# Surrogate-model predictions for materials that may not exist

Crystal; Space group; Method; Estimated E_gap [eV]
tetragonal La2 O2 Pb1; #139; ML-HSE06; 0.00
MgZnSb4; P212121; ML-HSE06; 1.24